Learned estimates of DFT results for known or invented materials

According to ML-r2SCAN+rVV10, the ML GeS/TaN (100) interface has an ideal work of separation (unrelaxed) of 2.70 J/m2.

According to ML-r²SCAN, neutral Vac_Ge in GeKO5Ta in C2/c (Ge-rich limit) has an energy of formation of 9.26 eV.

According to ML-r2SCAN+rVV10, HLi3O4Po in P21/m has an electron effective mass of 1.47 m_e.

At the ML-r²SCAN level, Ta5CN4 in Amm2 shows a Drude plasma energy ħΩ_p of 3.37 eV.

According to ML-r²SCAN, GeO6ReRu in Pbcn has a static dielectric constant κ of 21.0.

According to ML-r2SCAN+U, Ca2IrMnO6 in P21/m has a bulk modulus of 164 GPa.

At the ML-r²SCAN level, Al6Zn15Cu2Rh16Au in R-3m shows a ΔEf of -0.62 eV per atom.

According to ML-r2SCAN+rVV10 with HSE06 band edges, orthorhombic AlGaN2 (010) [wurtzite (10-10)] grown on hexagonal BaNiO3 (11-20), lattice match 2 has a hole barrier from the film into the substrate of 1.43 eV.

At the ML-r²SCAN level, AgAlCdTe3 (010) in Cc shows a surface energy per unit area of 0.27 J/m2.

According to ML-r²SCAN, AuB2Hg4 in I4/mmm has a bulk modulus of 72 GPa.

According to ML-HSE06, K2O8P2V in P212121 has an optical permittivity ε_opt of 2.43.

At the ML-HSE06 level, BiCuS3Zn (100) in P21/m (from the bulk band edges) shows an ionization potential (IP) of 5.10 eV.